* amorphous 66.3HfO$_2$-25TiO$_2$-8.7La$_2$O$_3$ (mol%): ML-r²SCAN with HSE06's shift (remark: a learned potential made the glass; this method failed a lab check) predicted Tauc-plot optical bandgap 4.43 eV
* As6 Ca1 O24 Th4 (space group P1, triclinic): ML-r²SCAN and HSE06 ε$_s$ 11.8
* Hf (space group P6$_3$/mmc, hexagonal), Si at infinite dilution: ML-r2SCAN enthalpy of dissolution of the solute from its elemental form -0.59 eV
* Nb1 Pd2 Sn2 Y1 (space group C2/c, monoclinic): ML-r2SCAN high-frequency relative permittivity 23.4
* Ni1 Sb4 Ti3 (space group P2$_1$, monoclinic): ML-r²SCAN+rVV10 predicted bandgap energy 0.00 eV
* TiAu electrode on a-HfO$_2$, with 4.5 interfacial O atoms per nm²: ML-r2SCAN (remark: a learned potential made the glass) unrelaxed work of adhesion 3.65 J m⁻²
* Gd3 Mg1 O1 (space group Pm-3m, cubic): ML-r²SCAN+rVV10 bulk modulus B$_0$ 67 GPa
* As1 La1 Ni2 P1 (space group P4/nmm, tetragonal): ML-PBEsol shear modulus 70 GPa
* Hf5 K6 Na4 O15 (space group P6$_3$/mcm, hexagonal): ML-r2SCAN isotopically pure average lattice thermal conductivity at room temperature (r2SCAN, BTE) 2.85 W/(m·K)
* GaSb/Ga$_{0.375}$Al$_{0.625}$Sb heterostructure, (001) orientation, at the in-plane lattice constant of InAs: ML-HSE06 + spin-orbit coupling (remark: this method failed a lab check) conduction-band edge of Al$_{0.625}$Ga$_{0.375}$Sb above that of GaSb 0.38 eV
* MoPb electrode on a-SiO$_2$: ML-r2SCAN (remark: a learned potential made the glass) unrelaxed work of adhesion 0.07 J m⁻²
* Al1 Nd3 Se4 (space group P6$_3$mc, hexagonal): ML-r2SCAN formation energy from the elements -1.85 eV atom⁻¹